Neural-network predictions for known or invented materials (not first-principles results):

compound, space group, case, theory, remark, result
Mg, Fm-3m, dilute limit of Y doping, ML-r2SCAN, -, solution energy relative to the elemental solute 0.1 eV
Ba4GeAs4, P-3c1, at 300 K, ML-r2SCAN+rVV10, -, lattice thermal conductivity κ_l in the absence of isotopic disorder 1.3 W m-1 K-1
CsYSb2TeCl8, P-1, -, ML-r2SCAN+rVV10, -, electron effective mass m* 1.2 m_0
Ca2NF, Fd-3m, Te on N's site, ML-r2SCAN with HSE06 band edges, further charges may be stable, donor level (+/0) above E_v 2.7 eV
amorphous Ge0.9Y0.1S1.95 on GaN, -, -, ML-r2SCAN with hybrid band edges, a learned potential made the glass; this method failed a lab check, conduction-edge offset (insulator relative to the semiconductor) 1.3 eV
(0 0 1)-oriented Cs4Hg3ZnIn2Bi2Te12 surface, C2/c, -, ML-r2SCAN, -, VBM depth below vacuum 4.5 eV
Li2NpMo2O10, P-1, -, ML-r2SCAN, -, total (electronic + ionic) dielectric constant 8
Ba4TeSeS2, P2/m, O-for-Se substitution (O_Se), ML-HSE06, further charges may be stable, donor level (+/0) above E_v 0.1 eV
amorphous Au84Si12Ti4, -, -, ML-r2SCAN, a learned potential made the glass, energy of formation ΔE_f -0.1 eV atom⁻¹
Ba4Ti3O10, Fmm2, -, ML-r2SCAN+rVV10, -, modulus of elasticity in shear 58 GPa
Ge4B2Cl3O3F5, Pnma, -, ML-HSE06, -, estimated band gap 5.1 eV
amorphous Si40Sb17Ge7Se36, -, -, ML-r2SCAN+rVV10, a learned potential made the glass, ρ 4.0 g/cm3